Estimated by a model fitted to DFT

ThIr₅(0001)/Mg₂Ge(111) interface by surrogate r2SCAN+rVV10 (remark: this method failed a lab check: work of separation) => work per unit area to separate the interface into two free surfaces 3.37 J/m^2
W(110)/RuB₂(110) (ruthenium diboride structure) stack by surrogate r2SCAN+rVV10 (remark: this method has passed no lab check, and failed one on pairs that react) => reversible work per unit area to separate the interface into two free surfaces 5.23 J/m^2
I4/m Ti5Se4(110) on R-3m NaLuS2(10-14) by surrogate r2SCAN+rVV10 (remark: this method failed a lab check: work of separation) => work per unit area to separate the interface into two free surfaces 0.52 J/m^2
TaN(112̄0) [P6̄m2]/Ce₂N₂Se(011̄1) interface by surrogate r2SCAN+rVV10 (remark: this method failed a lab check: work of separation) => work per unit area to separate the interface into two free surfaces 2.2 J/m^2